Estimates for ideal, clean interfaces

| Crystal | Functional | Remark | Interfacial work of separation [J/m^2] |
|---|---|---|---|
| PtGe2(010)/MnPt(001) interface | ML-estimated r2SCAN+rVV10 | - | 3.3 |
| KZnF3(100)/Cu3TaSe4(100) interface | ML-estimated r2SCAN+rVV10 | - | 0.63 |
| Cu2SnTe3(010)/Pt2Ge3(100) interface | ML-estimated r2SCAN+rVV10 | - | 1.51 |
| NdTe(100)/Bi2Te3(0001) interface | ML-estimated r2SCAN+rVV10 | this method failed a lab check: work of separation | 0.58 |
| NiGe(011)/SrUO4(01-12) interface | ML-estimated r2SCAN+rVV10 | this method failed a lab check: work of separation | 1.17 |
| ZrSiS(001)/Bi2MgO6(100) interface | ML-estimated r2SCAN+rVV10 | this method failed a lab check: work of separation | 1.31 |
| Pm-3m YbHg(110) on Pnma ZrPtGe(100) | ML-estimated r2SCAN+rVV10 | - | 2.43 |
| Fd-3m Lu2Sn2O7(110) on F-43m ZnSe(110) | ML-estimated r2SCAN+rVV10 | - | 0.61 |
| Ba3SiO5(112)/HfSe3(10-1) interface | ML-estimated r2SCAN+rVV10 | - | 0.47 |
| YB2(10-11)/CuRhO2(10-14) interface | ML-estimated r2SCAN+rVV10 | this method failed a lab check: work of separation | 3.87 |
| Pmmn Cu3Sn(001) on I41/a SrZnF4(101) | ML-estimated r2SCAN+rVV10 | this method failed a lab check: work of separation | 0.71 |
| I4/mmm Hf3Te2(001) on P-31c Ti3O(0001) | ML-estimated r2SCAN+rVV10 | - | 2.17 |